These calculated values have been blurred a little, so none is exact.

Applied to a vertical MoTeS/WS2 heterostructure of monolayers (remark: this method failed a lab check: barrier for holes), approximate r²SCAN+rVV10 with HSE06 band edges gives the hole barrier from the lower sheet into the upper as about 0.4 eV.
Approximate r²SCAN+rVV10 with HSE06 band edges puts the hole barrier from the lower sheet into the upper for SrFI on Bi2Te3 (remark: this method failed a lab check: barrier for holes) at 1.7 eV.
With approximate r²SCAN+rVV10 with HSE06 band edges, the hole barrier from the lower sheet into the upper for a vertical PbFI/Bi2Te3 heterostructure of monolayers (remark: this method failed a lab check: barrier for holes) is 1.5 eV.
Question: For a vertical WSeS/Sb2Te3 heterostructure of monolayers (remark: this method failed a lab check: barrier for holes), what is the hole barrier from the lower sheet into the upper in approximate r²SCAN+rVV10 with HSE06 band edges? Answer: about 0.86 eV.
Turning to a vertical SrFI/PtTe2 heterostructure of monolayers (remark: this method failed a lab check: barrier for holes), the approximate r²SCAN+rVV10 with HSE06 band edges hole barrier from the lower sheet into the upper amounts to about 2.6 eV.
Within the approximate r²SCAN+rVV10 with HSE06 band edges approximation, the hole barrier from the lower sheet into the upper for a vertical PbBi2Te4/Bi2Te3 heterostructure of monolayers (remark: this method failed a lab check: barrier for holes) takes the value -0.36 eV.
At the approximate r²SCAN+rVV10 with HSE06 band edges level, the hole barrier from the lower sheet into the upper for GaSe on PbBi2Te4 (remark: this method failed a lab check: barrier for holes) is about 1.09 eV.
Method: approximate r²SCAN+rVV10 with HSE06 band edges; property: hole barrier from the lower sheet into the upper; structure: a vertical GaSe/GaTe heterostructure of monolayers (remark: this method failed a lab check: barrier for holes); value: about 0.61 eV.
Our approximate r²SCAN+rVV10 with HSE06 band edges estimate of the hole barrier from the lower sheet into the upper for a vertical ZrSeS/MoSe2 heterostructure of monolayers (remark: this method failed a lab check: barrier for holes) is about 1.04 eV.
[approximate r²SCAN+rVV10 with HSE06 band edges] The hole barrier from the lower sheet into the upper for PdS2 on ZrSe2 (remark: this method failed a lab check: barrier for holes) is about 0.6 eV.
If approximate r²SCAN+rVV10 with HSE06 band edges is used for a vertical WSeTe/WTeSe heterostructure of monolayers (remark: this method failed a lab check: barrier for holes), the resulting hole barrier from the lower sheet into the upper is about -0.22 eV.
Note that the approximate r²SCAN+rVV10 with HSE06 band edges hole barrier from the lower sheet into the upper for a vertical LaOBr/PdS2 heterostructure of monolayers (remark: this method failed a lab check: barrier for holes) is 1.56 eV.
Our approximate r²SCAN+rVV10 with HSE06 band edges estimate of the hole barrier from the lower sheet into the upper for a vertical MoTe2/In2Se3-tet heterostructure of monolayers (remark: this method failed a lab check: barrier for holes) is about -0.2 eV.
Result for a vertical ZrNCl/GeSe heterostructure of monolayers (remark: unreliable, as it has next to no gap; this method failed a lab check: barrier for holes), approximate r²SCAN+rVV10 with HSE06 band edges level, hole barrier from the lower sheet into the upper: 2.55 eV.
Evaluating the hole barrier from the lower sheet into the upper for a vertical MoTe2/ZnPS3 heterostructure of monolayers (remark: this method failed a lab check: barrier for holes) with approximate r²SCAN+rVV10 with HSE06 band edges gives about -1.5 eV.
Approximate r²SCAN+rVV10 with HSE06 band edges | PbFI on WSe2 (remark: this method failed a lab check: barrier for holes) | hole barrier from the lower sheet into the upper | about 1.75 eV
